These notes report only estimates from a machine-learned model of what the named methods would give, not calculations or measurements. Some random noise has been added.

The pair binding energy (energy of the isolated neutral defects minus that of the neutral pair) obtained with surrogate HSE06 for interstitial Mn adjacent to Mg at a site normally held by Zr in ZrSiO4 is about 6.4 eV.
If you need the pair stabilization energy (energy saved by combining two neutral defects into a neutral complex) for one Ru atom in an interstitial position in the first coordination shell of interstitial O in zinc-blende ZnSe, surrogate HSE06 gives about 1.9 eV.
Estimated binding energy (drop in energy from two distant neutral defects to one neutral pair) for the Nb_Zn substitutional defect immediately neighbouring the Ti interstitial in ZnSe (surrogate HSE06): 1.8 eV.
Here the binding energy (separated minus paired, all defects neutral) for AlAs with Te substituting for As sitting right next to a single Cl atom replacing As is given by surrogate HSE06 as 0.37 eV.
The neutral binding energy (referenced to the two isolated neutral defects, positive if pairing is favoured) obtained with surrogate HSE06 for the 1NN complex of an extra O atom between lattice sites with the As-on-Te substitution in zinc-blende ZnTe is about 1.1 eV.
